Estimates for ideal, clean interfaces

Im-3m V(111) on I41/amd CaCrO4(101) was studied in ML-predicted r2SCAN+rVV10 (remark: this method failed a lab check: work of separation), where its work of separation equals 3.58 J/m².
Pmmn RuB2(110) on Fd-3m LaRu2(100) was studied in ML-predicted r2SCAN+rVV10, where its work of separation equals 3.73 J/m².